Values estimated by a neural network for real and hypothetical materials (not calculations)

ML-DFT (r2SCAN) predicts that Hf6Ru7Au16 (space group Fm-3m) has a predicted E_gap of 0.0 eV. ML-DFT (r2SCAN) predicts that vanadium iridium silicide (V12IrSi3) (space group Pmmm) has a predicted E_gap of 0.0 eV. ML-r²SCAN+rVV10 predicts that Ge3Sb4 (space group Cm) has a predicted E_gap of 0.0 eV. ML-DFT (PBEsol) predicts that the Y-Mn-Ga compound Y3MnGa3 (space group C2/m) has a predicted E_gap of 0.0 eV.